These calculated values have been blurred a little, so none is exact

approximate HSE06 predicts that the nearest-neighbour pair of substitutional Mg on the In site and H at an interstitial site in zinc-blende InP [F-43m] has a binding energy, neutral complex from neutral partners of 1.68 eV.
approximate HSE06 predicts that the first-neighbour pair formed by Ca at a site normally held by Al and substitutional Ge on the Al site in α-Al2O3 (remark: some electrons of Ca_Al–Ge_Al(-3) may be the host's own; some electrons of Ca_Al–Ge_Al(-4) may be the host's own) has a ε(-3/-4) above the valence band maximum of 7.5 eV.
approximate HSE06 predicts that a nearest-neighbor pair of Nb on the Mo site and a N atom occupying a S site in 2H-MoS2 [P63/mmc] has a binding energy (positive if they attract) (Fermi level at the valence band's top) of 0.46 eV.
approximate r2SCAN predicts that the +2 state of Pd_int in quartz-type GeO2 has a hopping barrier for long-range diffusion (along [0 0 1]) of 0.65 eV.
approximate HSE06 predicts that N on O's site in ZrSiO4 [I41/amd] has a (0/-1) level measured from the valence band maximum of 2.43 eV.
approximate HSE06 gives the O vacancy beside La in place of one Zr atom in baddeleyite (ZrO2) a ε(0/-1) measured down from the conduction band edge of -0.04 eV.
approximate HSE06 gives N on Si's site next to a vacancy of Si in silicon a binding energy (positive if they attract) (N_Si(0) + v_Si(0) → N_Si–v_Si(0)) of 2.63 eV.
approximate HSE06 predicts that N at a site normally held by O as a nearest neighbour of Na at a site normally held by Mg in rock-salt MgO has a reaction energy gain for N_O(+3) + Na_Mg(0) → N_O–Na_Mg(+3) of 2.32 eV.
approximate r2SCAN predicts that the -4 state of Zr(Ti) diffusing via V(Ti) in TiO2 (rutile) has a migration barrier (along [0 0 1]) of 2.17 eV.
approximate HSE06 predicts that the Mg_Si-V_C complex in 4H-SiC [P63mc] has a transition level below conduction band (-1/-2) of -0.03 eV.
approximate HSE06 predicts that the V_Ge defect immediately neighbouring a single N atom replacing Ge in germanium has a binding energy (positive if they attract) (N_Ge(0) + v_Ge(-1) → N_Ge–v_Ge(-1)) of 1.63 eV.
approximate HSE06 gives substitutional Sr on the La sublattice paired with the O vacancy in hexagonal La2O3 [P-3m1] a binding energy (attraction positive) for Sr_La(-1) + v_O(+1) → Sr_La–v_O(0) of 0.37 eV.
approximate HSE06 gives a complex of Mg on the Sc site and a missing Sc atom in bixbyite Sc2O3 (remark: Mg_Sc–v_Sc(-4) may not be converged) a transition level above valence band (-1/-4) of 1.91 eV.
approximate HSE06 predicts that the 1NN complex of substitutional N on the O site with the Ga_In substitutional defect in bixbyite In2O3 has a ε(+1/0) above the valence band maximum of 2.19 eV.
approximate HSE06 predicts that a complex of cadmium in place of one gallium atom and a H_i interstitial in zinc-blende GaP has a binding energy, neutral complex from neutral partners of 3.13 eV.
approximate HSE06 gives Mn on the Ga sublattice immediately neighbouring S substituting for N in wurtzite GaN a position of the +2/+1 level above the VBM of 0.76 eV.
approximate HSE06 predicts that the nearest-neighbour configuration of the Sn_Ga substitutional defect and Li at a site normally held by Zn in crystalline InGaZnO4, with Ga and Zn ordered in rows has a charge-conserving binding energy for Li_Zn(-1) + Sn_Ga(+1) → Li_Zn–Sn_Ga(0) of 0.68 eV.
approximate HSE06 predicts that mobile interstitial N in charge state -1 in wurtzite BeO has an energy barrier for diffusion (excluding formation) (in all three dimensions) of 2.39 eV.
approximate HSE06 gives a complex of carbon on the arsenic site and substitutional copper on the gallium sublattice in ZB GaAs a transition level above valence band (-2/-3) of 0.81 eV.
approximate HSE06 predicts that the O_N-Si_B pair in cubic BN has a fixed-charge binding energy for O_N(-1) + Si_B(+1) → O_N–Si_B(0) of 1.68 eV.
approximate HSE06 gives Hf on Si's site next to interstitial H in quartz (SiO2) [P3221] a binding energy of the +1 complex of 0.05 eV.
approximate HSE06 gives an extra H atom between lattice sites with a vacancy on the N sublattice as its nearest neighbour in sinoite (Si2N2O) (remark: v_N–H_i can rearrange into a lower defect; v_N can rearrange into a lower defect) a complex binding energy, v_N(+1) + H_i(+1) → v_N–H_i(+2) of -0.18 eV.
approximate HSE06 gives P on Ge's site next to P on Ge's site in SiGe, ordered as zinc blende (the real alloy is random) (remark: P_Ge–P_Ge(0) can rearrange into a lower defect; P_Ge–P_Ge can rearrange into a lower defect) a +1/0 ionization level above the VBM of 1.44 eV.
approximate HSE06 gives the 1NN complex of Ta occupying one Hf site with C on the O sublattice in monoclinic HfO2 a binding energy (attraction positive) for C_O(-2) + Ta_Hf(+1) → C_O–Ta_Hf(-1) of 1.62 eV.
approximate r2SCAN gives Sn substituting Zn and migrating via a Zn vacancy in charge state 0 in ZnSe [F-43m] (zinc-blende) a diffusion barrier (in all three dimensions) of 1.49 eV.
approximate HSE06 gives Mn migration by the interstitial mechanism in WSe2 [P63/mmc] (bulk 2H, charge +2, unpaired electrons: 5) a migration energy (within the (0 0 1) plane) of 1.05 eV.
approximate HSE06 predicts that a La_Sr substitution paired with La replacing a Sr atom in antiferrodistortive SrTiO3 (remark: sensitive to the host's soft mode; the perfect host can distort, which the reference lacks) has a fixed-charge binding energy (q = +2) of -0.25 eV.
approximate HSE06 predicts that C on N's site next to O on N's site in w-AlN has a binding energy in the neutral charge state of 4.27 eV.
approximate HSE06 gives the -2 state of O_i in β-Si3N4 a diffusion barrier (along [0 0 1]) of 0.77 eV.
approximate HSE06 gives an empty O lattice site directly beside a single N atom replacing O in HfZrO4 [Pc] (an ordered alloy) (remark: a level of N_O–v_O may be missing) a binding energy associated with N_O(+1) + v_O(+2) → N_O–v_O(+3) of 0.86 eV.
approximate HSE06 gives Hf_Ga with a neighbouring V_Ga with charge -2 in Ga2O3 (β-phase) (remark: r2SCAN's barrier changed by -0.35 eV from the smaller supercell to the larger, so it may not be converged in the cell's size) a hopping barrier for long-range diffusion (along [0 1 0]) of 2.75 eV.
approximate r2SCAN predicts that the interstitial W atom carrying total charge +2 in Y3Al5O12 (garnet, unpaired electrons: 2) has a migration barrier (in all three dimensions) of 0.89 eV.